Surrogate-model predictions

## wurtzite GaN (P63mc), Re on Ga's site next to interstitial Be
estimated HSE06 results
binding energy Eb (isolated defects minus complex) for Re_{Ga}^{1+} + Be_{i}^{2+} → (Re_{Ga}-Be_{i})^{3+}: -0.73 eV